Estimates for ideal, clean interfaces

| formula | theory | work of separation [J/m²] |
|---|---|---|
| R-3m Ba3V2O8(0001) deposited on P6_3/mmc MoSe2(0001) | surrogate r²SCAN+rVV10 | 0.3 |